These notes report only estimates from a machine-learned model of what the named methods would give, not calculations or measurements. Some random noise has been added.

The estimated r2SCAN functional places the dopant segregation energy for interstitial O at the buried interface of amorphous HfO2-covered Si3Ge(001) (remark: an idealized interface; a learned potential made the glass) at -1.6 eV.
With the estimated r2SCAN functional, the impurity-modified work of separation for C49-type TiSi2(001) coated with Au(111), with Ti at 5.1 atoms per nm² at the boundary (remark: not checked against measurements) works out to 2.5 J/m².
The entry for Bi(0001) on Ti-ended Ti2AlN(0001) (211 MAX structure) with Ti at 2.5 atoms per nm² between them (remark: not checked against measurements) records the estimated r2SCAN relaxed work of adhesion as 2.6 J/m².
The estimated r2SCAN value of the interface segregation energy (referenced to the dopant inside the semiconductor, negative if the best interface site attracts it) for the Sb-on-Si substitution at the plane of contact between amorphous Y2O3 and Si(001) (remark: an idealized interface; a learned potential made the glass) is 0.1 eV.
